ML-r²SCAN gives Ta7Re3Au (space group I4mm, #107) a states at Fermi level of 0.44 per eV per atom.

ML-r²SCAN gives Cr4ZrO (space group C2/m) a cohesive energy of 4.4 eV/atom.

ML-r²SCAN+rVV10 gives melt-quenched amorphous H36Y64 (2.495 g/cc) (remark: a learned potential made the glass; the potential biases the coordination) a mean coordination of 8.

ML-r²SCAN predicts that ordered K0.25Na0.5Li0.25H (space group P3m1, #156) has an electron polaron mass of 1.1 m_e.

ML-r²SCAN gives Be2In3GaSiTeSe7 (space group R3m, #160) a highest longitudinal phonon frequency at gamma of 529 cm-1.

ML-r²SCAN predicts that BaAlRhSi (space group I4mm, #107) has a mean interband ε2 from 800 to 2500 nm of 25.

ML-r²SCAN gives Cu5Pd2Ga5 (space group C2/m, #12) a universal anisotropy index of 1.1.

ML-r²SCAN gives La4VNi3IrWAu2 (space group Cmmm, #65) a lowest plasma frequency of 2.0 eV.

ML-MS2 predicts that NiAu2 (space group Immm, #71) has a density of 17 g/cm³.

ML-r²SCAN gives GdIn3O6 (space group R-3c, #167) (300 K) a lattice thermal conductivity (c) of 10 W/(m K).

ML-r²SCAN predicts that Y4OS3 (space group Pm-3m, #221) has a states at Fermi level of 0.43 per eV per atom.

ML-r²SCAN gives ordered Ti0.8Zr0.2 (space group I4/mmm, #139) a resistivity times mean free path along best axis of 9 ×10⁻¹⁶ Ω m².